Estimates, from a fitted model

Columns: ML-estimated fundamental gap [eV]; ML-estimated highest optical phonon frequency [cm-1]; ML-estimated thermal conductivity κ [W/(m K)]; ML-estimated Debye temperature Θ_D [K]
Bi2FeMoO7 | 1.83 840 1.37 270
Ba2Hg3CrO8 | 2.32 890 1.06 200
Sr1.94Ba0.06CoOsO6 | 0.52 720 2.20 350
Ca3B1.94C0.06N4 | 3.89 1900 5.2 510
K4Na1.35Ag7.65Sb4S12 | 2.03 340 0.365 180
C2/m InSb2O4Br | 2.64 610 1.58 260
Mg3As1.1P0.9 | 1.40 350 3.48 410
VZn2BiO4.5S1.5 | 2.20 840 1.35 280
Al0.87Ga0.13N | 5.54 800 24.4 880
Cs6Te4W3O20 | 3.79 920 0.84 200
KRbP2Se8 | 2.29 450 0.74 150
P21/c SiTe2O6 | 4.56 930 3.11 330
I23 Ge(Gd3O5)4 | 5.56 680 2.55 390
RbSc0.47Y1.53LiS4 | 3.42 350 1.88 320
S0.1PbI0.03Se0.87 | 0.31 65 1.04 170
BiBr0.9Cl0.1O | 2.75 500 0.89 170
Li2Cd2.96Ni0.04Se4O12 | 4.71 850 1.49 280
SrSb2O4 | 3.32 710 1.92 240
Er2SiS5 | 2.70 550 1.66 300
Ni0.9Mn0.1O | 3.71 500 13.3 590
Fe3Ca9BaGeN11 | 1.21 800 2.53 420
ScGeSe3 | 1.53 360 2.78 220
Sr2.63Nd0.1Sn0.9Sb2.37Se8 | 0.91 230 0.441 200
TbMn5PNb2O10 | 2.20 740 2.01 440
Ce0.87Eu0.13O1.925 | 3.03 540 6.7 430
AgLaBa4Se6 | 2.44 180 0.76 200
Co3C2N2Cl6 | 3.26 1500 1.65 190
KHI2 | 4.90 1200 0.89 120
NaBiSe1.7S0.3O8 | 3.68 980 1.16 300
F-43m Ga2Te2S | 1.48 360 1.92 220
CdS0.9Se0.1 | 2.27 300 5.5 210
RbGeAl3O7 | 6.02 1000 2.91 490